{"formula": "Ca2PbO4", "sg": "Pbam", "xc": "ML-r²SCAN shifted to the HSE06 gap", "lowest photon energy with direct absorption coefficient α_dir ≥ 1 μm⁻¹ [eV]": 3.34}
{"formula": "K2NaIrI6", "sg": "R-3", "xc": "ML-r²SCAN+rVV10 shifted to the HSE06 gap", "lowest photon energy with direct absorption coefficient α_dir ≥ 1 μm⁻¹ [eV]": 2.78}
{"formula": "C5H3N3OS", "sg": "C2/c", "xc": "ML-r²SCAN shifted to the HSE06 gap", "lowest photon energy with direct absorption coefficient α_dir ≥ 1 μm⁻¹ [eV]": 3.55}
{"formula": "Sr3Te2Se", "sg": "P-3m1", "xc": "ML-r²SCAN+rVV10 shifted to the HSE06 gap", "lowest photon energy with direct absorption coefficient α_dir ≥ 1 μm⁻¹ [eV]": 3.27}
{"formula": "NpSrCa2Br8", "sg": "P2/m", "xc": "ML-r²SCAN+rVV10 shifted to the HSE06 gap", "lowest photon energy with direct absorption coefficient α_dir ≥ 1 μm⁻¹ [eV]": 2.26}
{"formula": "HfTm2Rb2S6", "sg": "C2/m", "xc": "ML-r²SCAN+rVV10 shifted to the HSE06 gap", "lowest photon energy with direct absorption coefficient α_dir ≥ 1 μm⁻¹ [eV]": 3.72}
{"formula": "Sc2FeCuO5", "sg": "R-3c", "xc": "ML-r²SCAN shifted to the HSE06 gap", "lowest photon energy with direct absorption coefficient α_dir ≥ 1 μm⁻¹ [eV]": 2.44}
{"formula": "Sn4Mn2Sr3Ba3O18", "sg": "P-1", "xc": "ML-r²SCAN+U shifted to the HSE06 gap", "lowest photon energy with direct absorption coefficient α_dir ≥ 1 μm⁻¹ [eV]": 2.61}